Estimates for ideal, clean interfaces

## hexagonal TaS₂(0001) on a hexagonal TiB₂(0001) substrate
estimated r²SCAN+rVV10 results
work of separation (WoS): 3.57 J/m^2

## cubic LaMg(110) on a cubic BeS(110) substrate
estimated r²SCAN+rVV10 results
remark: this method failed a lab check: work of separation
work of separation (WoS): 1.01 J/m^2

## orthorhombic PtF₄(010) on a tetragonal BaTiO₃(100) substrate
estimated r²SCAN+rVV10 results
work of separation (WoS): 1.52 J/m^2

## rhombohedral NiS(112̄0) on an orthorhombic Sc₂Se₃(001) substrate
estimated r²SCAN+rVV10 results
remark: this method failed a lab check: work of separation
work of separation (WoS): 1.03 J/m^2